ML-r2SCAN+rVV10 with HSE06 band edges gives Rh (111)/La<sub>2</sub>SiO<sub>5</sub> (−101) (X1 oxyorthosilicate structure) an electron barrier of 3.21 eV.
ML-r2SCAN+rVV10 with HSE06 band edges predicts that Au (111)/Mg-terminated KMgF<sub>3</sub> (001) (cubic perovskite structure) has an electron barrier of 5.48 eV.
ML-r2SCAN+rVV10 with HSE06 band edges predicts that Li (110)/B<sub>2</sub>O<sub>3</sub> (01−11) (trigonal boria structure) has an electron barrier of 1.94 eV.
ML-r2SCAN+rVV10 with HSE06 band edges predicts that Os (0001)/AlF<sub>3</sub> (10−10) (rhombohedral trifluoride structure) has an electron barrier of 2.99 eV.
ML-r2SCAN+rVV10 with HSE06 band edges gives Ta (110)/Sn-terminated CaSnO<sub>3</sub> (010) (orthorhombic perovskite structure) an electron barrier of 0.64 eV.
ML-r2SCAN+rVV10 with HSE06 band edges predicts that TiAl (101)/Bi<sub>2</sub>O<sub>3</sub> (010) (bismite structure) has an electron barrier of 0.91 eV.
ML-r2SCAN+rVV10 with HSE06 band edges predicts that Cu (111)/KTaO<sub>3</sub> (110) (cubic perovskite structure) has an electron barrier of -0.35 eV.
ML-r2SCAN+rVV10 with HSE06 band edges gives V(110) on Zr-ended SrZrO3(101) (orthorhombic perovskite structure) an electron barrier of 1.25 eV.
ML-r2SCAN+rVV10 with HSE06 band edges gives Fe (110)/ZnF<sub>2</sub> (100) (rutile structure) an electron barrier of 1.75 eV.
ML-r2SCAN+rVV10 with HSE06 band edges gives Co (0001)/CaSnO<sub>3</sub> (001) (orthorhombic perovskite structure) an electron barrier of 0.61 eV.
ML-r2SCAN+rVV10 with HSE06 band edges gives Tl(0001) on LiF(110) (rock salt structure) an electron barrier of 5.68 eV.
ML-r2SCAN+rVV10 with HSE06 band edges predicts that Os (0001)/GeO<sub>2</sub> (0001) (quartz structure) has an electron barrier of 0.94 eV.